Estimated by a model fitted to DFT

crystal; theory; remark; work of separation per unit area [J m-2]
I4/mmm Rb2HgO2(110) on P3121 Te(10-10); ML-estimated r2SCAN+rVV10; -; 0.28
TiGa3(101)/Au(100) interface; ML-estimated r2SCAN+rVV10; -; 2.71
Mo3Si(100)/Pt2Ge(10-11) interface; ML-estimated r2SCAN+rVV10; -; 4.18
Pm-3m SrMg(100) on P-6m2 LiPd(0001); ML-estimated r2SCAN+rVV10; -; 2.56
TiAlN2(001) [rock salt (100)]/WB(001) interface; ML-estimated r2SCAN+rVV10; -; 2.84
Re(0001)/TaB2(0001) interface; ML-estimated r2SCAN+rVV10; -; 5.64
Ta2N(11-2-1)/InSbS3(001) interface; ML-estimated r2SCAN+rVV10; this method failed a lab check: work of separation; 2.49
TlBr(100)/CaF2(110) interface; ML-estimated r2SCAN+rVV10; -; 0.33
Cu2CdSnTe4(001)/CaHBr(001) interface; ML-estimated r2SCAN+rVV10; -; 0.17
P6422 TaSi2(0001) on R-3m LiPb(10-11); ML-estimated r2SCAN+rVV10; -; 1.74
I4/mmm TiGa3(101) on Fm-3m Rh(100); ML-estimated r2SCAN+rVV10; -; 4.7
P6/mmm TiB2(0001) on I4/mmm SrO2(001); ML-estimated r2SCAN+rVV10; this method failed a lab check: work of separation; 7.88
BaNbO3(100)/Ni3Se2(10-11) interface; ML-estimated r2SCAN+rVV10; -; 1.56
SiO2(100) [P41212]/Sr3SiO(100) interface; ML-estimated r2SCAN+rVV10; -; 3.12
LuMg(100)/SrCaGe(100) interface; ML-estimated r2SCAN+rVV10; this method failed a lab check: work of separation; 1.12
hexagonal MoS2(0001)/SrZnF4(101) interface; ML-estimated r2SCAN+rVV10; -; 0.27
Bi(0001)/Ru5Si3(010) interface; ML-estimated r2SCAN+rVV10; -; 1.71
TiN(100)/tetragonal YSi2(001) interface; ML-estimated r2SCAN+rVV10; -; 1.26
Cr2AlC(0001)/Ta3Al2C(100) interface; ML-estimated r2SCAN+rVV10; -; 4.87
Mo2C(010)/Ta5B6(010) interface; ML-estimated r2SCAN+rVV10; -; 5.51
CoSn(0001)/NdZn(111) interface; ML-estimated r2SCAN+rVV10; -; 3.31
P63/mmc Ta3AlC2(0001) on Pm-3n Cr3Si(111); ML-estimated r2SCAN+rVV10; -; 5.7
Cu2MgSiS4(010)/CaTe(100) interface; ML-estimated r2SCAN+rVV10; -; 0.37
Pm-3m TbMg(100) on I-4 Cu2ZnGeTe4(001); ML-estimated r2SCAN+rVV10; this method failed a lab check: work of separation; 2.79